# Estimates from a network trained on simulations for known or invented materials (not simulated directly)

| Crystal | Symmetry | Theory | Debye temperature [K] |
|---|---|---|---|
| Cr₂FeSrO₈ | No. 12 | ML-r2SCAN+U | 364 |
| Rh₃Ni₁₂Ga₃Zn₂La₂ | No. 216 | ML-r2SCAN | 350 |
| Bi₅Hf₃Nd₄Ce₉ | No. 12 | ML-r2SCAN | 195 |
| β-CdC₂O₄ | - | ML-r2SCAN | 376 |
| Zn₈Ni | No. 139 | ML-r2SCAN | 294 |
| Rh₃Ru₂Cr₃V₄Li | No. 164 | ML-r2SCAN | 476 |
| Cu₈IrSc₂ | No. 123 | ML-r2SCAN | 322 |
| Si₂ON₂ | No. 1 | ML-r2SCAN | 853 |
| Ge₄O₅ | No. 87 | ML-r2SCAN+U | 360 |
| ZrSrN₂ | No. 141 | ML-r2SCAN | 557 |
| Ho2As2Sn | P42/mnm | ML-r2SCAN | 249 |
| ZrMnSi2 | Immm | ML-r2SCAN | 592 |
| ZrIr4Ge2Fe | P4/mmm | ML-r2SCAN | 321 |
| GeCaPt2 | Fm-3m | ML-r2SCAN | 166 |
| PtZrMo₂ | No. 131 | ML-r2SCAN | 378 |
| SnCo₃Tm₂ | No. 194 | ML-r2SCAN | 284 |
| Y4CoAg2 | C2/m | ML-r2SCAN | 206 |
| BaMg2As2 | P-3m1 | ML-r2SCAN+rVV10 | 328 |
| TiMn4Al | F-43m | ML-r2SCAN | 505 |
| Ba2RuMgY | Cm | ML-r2SCAN+rVV10 | 147 |
| MnV(PO4)2F2 | P-1 | ML-r2SCAN+U | 509 |
| GaPtSrBaO₂ | No. 38 | ML-r2SCAN | 271 |
| C₂MnPd₃Sb₄ | No. 115 | ML-r2SCAN | 257 |
| Zr2Ni3PtSi4 | P-4m2 | ML-r2SCAN | 435 |